Estimated by a model fitted to DFT

Within ML-predicted r²SCAN+rVV10, YPt3 (100) (Pm-3m)/Cu3Al (001) (Pmmn) is found to have a work of separation of 3.9 J m⁻².